Rough figures, taken from calculations and perturbed at random

The F_i defect adjacent to Si on the Hf sublattice in monoclinic HfO2 was studied in approximate HSE06 (remark: the host may rearrange around Si_Hf–F_i(0); Si_Hf–F_i can rearrange into a lower defect; the host may rearrange around F_i(0); F_i can rearrange into a lower defect), where its defect-pair binding energy for Si_Hf(0) + F_i(0) → Si_Hf–F_i(0) equals 0.83 eV.